Estimates, from a fitted model

ML-estimated Debye temperature [K]:
AlB2Mo5 502
TbSP [P-6m2] 364
EuCu5Bi 221
K2ScO3 391
ZrPtSn 321
RbYAl3Ag 282
Y3Pt0.95Ir0.05 [Pnma] 186
LaSn3.6Pb0.4Pd 204
MgMn6Sn1.5Ge4.5 391
SrRuO6 280
Sr2CuTe0.24W0.76O6 372
La4Co2O 172
TiGa2 434
GaB3N4 1082
TbPPt 267
Nb0.6Hf0.4 182
LuGe6Mo6 462
V2Fe3Se4S6 268
MnP0.34CuAs0.66 291
Cd0.24Mg2.76Ta2Al18 419
Y3HfCo2Pd 208
LaCo11B5C 504
V2CuS3 364
La2CaMnO6 422
LuCdNi0.16Cu3.84 [F-43m] 271
RbNaGeTe3 [Pnma] 134
Ti17SbSe6S 377
CsLaSi2SnPd 215
Se0.94S0.06 151
BaCr2P2 350
PrBiSe 201
Fe5Ru3 480